Estimates from a network trained on simulations for possibly hypothetical materials (not simulated directly)

compound  space group  theory  least unscreened plasma energy over polarisations [eV]
Ba2V7Al  #115  ML-r²SCAN  1.12